Machine-learning estimates, not calculations

* Ge in Fd-3m, Mn interstitial [+1], diamond-cubic: surrogate r2SCAN migration barrier 0.34 eV
* polar orthorhombic HfO2, B_i(+1): ML-predicted HSE06 migration barrier 1.4 eV
* diamond cubic Si in Fd-3m, B atom occupying a Si site paired with Ga substituting for Si: ML-estimated HSE06 (remark: shallow levels aren't counted) -1/-2 charge-state transition energy above the VBM 0.44 eV
* CaF2 in Fm-3m, Al-on-Ca substitution with the C_i defect as its nearest neighbour: ML-HSE06 defect-pair binding energy for Al_Ca(+1) + C_i(-1) → Al_Ca–C_i(0) 1.83 eV